In place of calculations or measurements, all entries below give a machine-learned model's estimate of what the named method would yield. Some random noise has been added.

Turning to the nearest-neighbour pair of an extra Zr atom between lattice sites and S at a site normally held by O in cuprite Cu2O, the estimated HSE06 complex binding energy (sum of the two neutral formation energies minus that of the neutral pair) amounts to -0.18 eV.
According to estimated HSE06, the neutral binding energy (referenced to the two isolated neutral defects, positive if pairing is favoured) for Sb substituting for B and the C-on-As substitution on neighbouring sites in zinc-blende BAs equals 3.0 eV.
As for a defect pair in rock-salt MgO with interstitial S next to the F_O substitutional defect, the complex binding energy (sum of the two neutral formation energies minus that of the neutral pair) with estimated HSE06 comes out at 5.4 eV.
For a single Pt interstitial and Mo at an interstitial site in adjacent positions in the In0.5Ga0.5As, with In and Ga in alternate (001) planes (the real alloy is mostly random) lattice, the binding energy (neutral pair relative to its separate neutral parts, positive if bound) at the estimated HSE06 level of theory is 1.19 eV.
Note that the estimated HSE06 neutral-state binding energy for a vacancy left by a missing O atom and an extra Zr atom between lattice sites side by side in hafnon, HfSiO4 is 3.3 eV.
The predicted pair stabilization energy (energy saved by combining two neutral defects into a neutral complex) for the Mo_i defect and the Pt_Ce substitutional defect side by side in CeO2, using estimated HSE06, is 3.2 eV.
Property: pair binding energy (neutral charge states, negative if unbound); system: a pair of adjacent defects in MoS2 (P63/mmc) comprising B on the Mo sublattice and Sr at a site normally held by Mo; estimated HSE06 value: 1.6 eV.
[estimated HSE06] The binding energy (energy released when two neutral defects form a neutral pair) for cuprite Cu2O containing the Te-on-O substitution and Ru on the Cu sublattice as nearest neighbours is 0.1 eV.
Our estimated HSE06 estimate of the defect-defect binding energy for the nearest-neighbour pair of an interstitial Zr atom and substitutional Mo on the Sn site in litharge-type SnO (remark: all defects neutral) is about 0.30 eV.
For monolayer MoSe2 containing an extra Sc atom on the monolayer and Si occupying one Mo site as nearest neighbours, the estimated HSE06 neutral binding energy (referenced to the two isolated neutral defects, positive if pairing is favoured) is 3.13 eV.
In the case of a single Zn atom replacing Ti and Bi on the O sublattice side by side in TiO2 (I41/amd), the binding energy (energy released when two neutral defects form a neutral pair) from estimated HSE06 is 4.31 eV.
With estimated HSE06, the binding energy (energy released when two neutral defects form a neutral pair) for S on the O sublattice adjacent to the Mn_i defect in TiO2 (P42/mnm) is 0.40 eV.
In estimated HSE06, the defect binding energy (pair and separate parts all uncharged, positive means bound) associated with N on the P sublattice and a single Au interstitial in adjacent positions in the GaP lattice is 0.7 eV.
